Surrogate-model predictions

## w-aluminium nitride, C_Al-Mn_Al
ML-hybrid DFT (HSE06) results
pair binding energy (neutral pair from neutral constituents, positive if bound): 2.81 eV

## 4H-SiC (space group P63mc), Cl on C's site next to interstitial Cu
ML-hybrid DFT (HSE06) results
pair binding energy (Cl_C (q = +3) + Cu_i (q = +1) → (Cl_C-Cu_i) (q = +4), positive if bound): -1.13 eV

## α-gallium mononitride, Y_Ga-Zn_Ga
surrogate hybrid DFT (HSE06) results
pair binding energy (Y_Ga (q = 0) + Zn_Ga (q = 0) → (Y_Ga-Zn_Ga) (q = 0), positive if bound): 0.12 eV

## θ-aluminum(III) oxide, In_Al-Sb_Al
ML-estimated hybrid DFT (HSE06) results
pair binding energy (neutral pair from neutral constituents, positive if bound): 0.09 eV